Output of a DFT surrogate (not first-principles results)

Task: estimate the ML-r2SCAN result for the scandium zirconium germanide ScZrGe2 in Cmcm (remark: without LO-TO splitting).
Answer: top optical phonon 271 cm⁻¹